Estimates for ideal, clean interfaces

Formula, Method, Remark, Interface separation energy [J/m²]
K(111) on YNi₂(111), ML-r2SCAN+rVV10, -, 0.8
LaPb₃(110) on NbRuSb(110), ML-r2SCAN+rVV10, this method failed a lab check: work of separation, 1.9